* MgFe2(AsS4)2 [P1]: ML-r2SCAN+U ΔE to next CB (same spin) 0.14 eV
* Rb₂Na₂Eu₄Ta₂O₁₃ [No. 16]: ML-r²SCAN ΔE to next CB (same spin) 0.00 eV
* LiV(HPaO4)2 [P1]: ML-r2SCAN+U ΔE to next CB (same spin) 0.09 eV
* AgZrVO₅ [No. 15]: ML-r²SCAN ΔE to next CB (same spin) 0.16 eV
* Mg₃FePt₂Cl₁₈ [No. 113]: ML-r2SCAN+U+rVV10 ΔE to next CB (same spin) 0.03 eV
* CaMnH₂Cl₂ [No. 7]: ML-r²SCAN ΔE to next CB (same spin) 0.07 eV
* Ca2La9Mn4Cr3S24 [R-3m]: ML-r²SCAN ΔE to next CB (same spin) 0.03 eV
* BaTmCo4O7 [P1]: ML-r2SCAN+U ΔE to next CB (same spin) 0.09 eV
* Ba₅Yb₆Sc₁₆Ni₇O₄₅ [No. 4]: ML-r2SCAN+U ΔE to next CB (same spin) 0.01 eV
* K₂PuSnAuO₇ [No. 160]: ML-r²SCAN ΔE to next CB (same spin) 0.08 eV
* Ba2VCo2O2F9 [C2/c]: ML-r2SCAN+U ΔE to next CB (same spin) 0.01 eV
* LiY₂USe₆ [No. 14]: ML-r²SCAN ΔE to next CB (same spin) 0.00 eV